compound, symmetry, system, functional, remark, result
SrMn2Sb2, #146, -, ML-r²SCAN+rVV10, -, hole mass 0.68 m_e
BeO(11−20) with a Cr(110) overlayer, -, -, ML-r²SCAN+rVV10, this method failed a lab check, work of separation 1.11 J/m²
ZrAg in contact with a-HfO2, -, -, ML-r2SCAN meta-GGA, a learned potential made the glass, unrelaxed work of separation 2.13 J/m²
AlInFe6B, Fm-3m, (221) surface, ML-DFT (PBEsol), -, surface energy 2.22 J/m2
"non-crystalline AlGaON (21.5 at.% Al, 19.1 at.% Ga, 56.4 at.% O and 3 at.% N)", -, -, ML-r2SCAN meta-GGA, a learned potential made the glass, formation energy -2.61 eV/atom
HfN/ZnS(110) interface, -, -, ML-r2SCAN meta-GGA, -, interface energy 0.77 J/m²
Cl2TeS2, #160, -, ML-HSE06 hybrid DFT, -, electronic permittivity 5.57
Ba2Sr4VBO10, #148, -, ML-HSE06 hybrid DFT, -, static permittivity 22.3
Tl2SrMgCl6, #148, -, ML-r²SCAN+rVV10, -, hole mass 2.48 m_e
"a-Co-P-Fe (29 at.% P and 17 at.% Fe, balance Co)", -, -, ML-r2SCAN meta-GGA, a learned potential made the glass; the modulus is about 15% above a fully relaxed glass's, Young's modulus 170 GPa
Zr14Ti7In3Sb6C18, #10, -, ML-r2SCAN meta-GGA, -, plasma frequency 2.88 eV
Cmcm Nb2B3(010) on Im-3m Mo(111), -, -, ML-r²SCAN+rVV10, this method failed a lab check, work of separation 5.05 J/m²
"non-crystalline niobium magnesium strontium tin oxide (Mg/(Nb+Mg+Sr+Sn) = 0.29, Sr/(Nb+Mg+Sr+Sn) = 0.19, Sn/(Nb+Mg+Sr+Sn) = 0.04)", -, -, ML-r²SCAN+rVV10, a learned potential made the glass, Young's modulus 83 GPa
Er, Im-3m, dilute Ir solute, ML-r2SCAN meta-GGA, -, heat of solution from its element -1.24 eV
PrNi4B, #148, -, ML-DFT (PBEsol), -, phonon-limited resistivity at 300 K 27.7 μΩ cm
B9H18N4O6, #14, -, ML-r²SCAN+rVV10, -, shear modulus 7.6 GPa